Predictions of a model fitted to DFT for materials that may not exist (not calculations).

| crystal | functional | remark | electron barrier [eV] |
|---|---|---|---|
| MnIr (110) [P4/mmm]/Ba₄Sb₂O (101) [I4/mmm] Schottky contact | ML-r²SCAN+rVV10 with HSE06 band edges | this method failed a lab check | 0.1 |
| Pm-3m NiAl(111) on Ia-3 Lu2O3(110) | ML-r²SCAN+rVV10 with HSE06 band edges | this method failed a lab check | 1.6 |
| LiGa (100) [Fd-3m]/calcium stannate (010) [Pnma] Schottky contact | ML-r²SCAN+rVV10 with HSE06 band edges | this method failed a lab check | 0.5 |
| copper (110) [Fm-3m]/lithium antimonide (100) [Fm-3m] Schottky contact, lattice match 4 | ML-r²SCAN+rVV10 with HSE06 band edges | this method failed a lab check | 0.7 |
| lead (111) [Fm-3m]/copper gallium sulfide (101) [I-42d] Schottky contact | ML-r²SCAN+rVV10 with HSE06 band edges | this method failed a lab check | 1.1 |
| tantalum hemicarbide (0001) [P-3m1]/gallium fluoride (0001) [R-3c] Schottky contact | ML-r²SCAN+rVV10 with HSE06 band edges | this method failed a lab check | 1.3 |
| titanium diselenide (0001) [P-3m1]/gallium nitride (110) [F-43m] Schottky contact | ML-r²SCAN+rVV10 with HSE06 band edges | this method failed a lab check | 1.9 |
| yttrium monosilicide (001) [Cmcm]/InGaP₂ (100) [P-4m2] [zincblende (110)] Schottky contact | ML-r²SCAN+rVV10 with HSE06 band edges | this method failed a lab check | 0.9 |
| Fm-3m NbN(100) on I4/mmm RbAgO(110) | ML-r²SCAN+rVV10 with HSE06 band edges | this method failed a lab check | 0.4 |
| P63/mmc Ti(10-10) on R-3m Sr3P2O8(01-12) | ML-r²SCAN+rVV10 with HSE06 band edges | this method failed a lab check | 2.3 |
| trinickel phosphide (101) [I-4]/calcium metaantimonate (11-20) [P-31m] Schottky contact | ML-r²SCAN+rVV10 with HSE06 band edges | this method failed a lab check | 1.4 |
| iron(II,III) oxide (100) [Fd-3m]/IGZO (11-20) [R3m] Schottky contact | ML-r²SCAN+rVV10 with HSE06 band edges | this method failed a lab check | 0.1 |
| Y₃Ge₄ (001) [Cmcm]/gallium arsenide (100) [F-43m] Schottky contact | ML-r²SCAN+rVV10 with HSE06 band edges | this method failed a lab check | 0.9 |
| AuSn (0001) [P6₃/mmc]/cadmium silicon arsenide (110) [I-42d] Schottky contact | ML-r²SCAN+rVV10 with HSE06 band edges | this method failed a lab check | 0.9 |
| tantalum (100) [Im-3m]/palladium sulfide (001) [P4₂/m] Schottky contact | ML-r²SCAN+rVV10 with HSE06 band edges | this method failed a lab check | -0.1 |
| calcium (111) [Fm-3m]/rubidium oxide (111) [Fm-3m] Schottky contact | ML-r²SCAN+rVV10 with HSE06 band edges | this method failed a lab check | 2.1 |
| Nb₃B₂ (110) [P4/mbm]/zinc metastannate (11-20) [R3c] Schottky contact | ML-r²SCAN+rVV10 with HSE06 band edges | this method failed a lab check | -0.2 |
| lanthanum antimonide (100) [Fm-3m]/platinum disulfide (0001) [P-3m1] Schottky contact | ML-r²SCAN+rVV10 with HSE06 band edges | this method failed a lab check | 0.3 |
| P21/m TaS3(10-2) on P-4m2 AlInAs2(001) [zincblende (100)] | ML-r²SCAN+rVV10 with HSE06 band edges | this method failed a lab check | 1.2 |
| CoPt (001) [P4/mmm]/strontium hydride (001) [Pnma] Schottky contact | ML-r²SCAN+rVV10 with HSE06 band edges | this method failed a lab check | 1.1 |
| Co₂FeAl (110) [Fm-3m]/rubidium auride oxide (110) [Pm-3m] Schottky contact | ML-r²SCAN+rVV10 with HSE06 band edges | this method failed a lab check | 0.7 |
| TmTl (100) [Pm-3m]/zinc sulfide (110) [F-43m] Schottky contact | ML-r²SCAN+rVV10 with HSE06 band edges | this method failed a lab check; 4f levels left out | 1.0 |
| platinum manganese (110) [P4/mmm]/Rb₂Se₃ (010) [Cmc2₁] Schottky contact | ML-r²SCAN+rVV10 with HSE06 band edges | this method failed a lab check | 0.2 |
| Pbcn Mo2C(010) on F-43m ZnSe(111)A | ML-r²SCAN+rVV10 with HSE06 band edges | this method failed a lab check | 0.9 |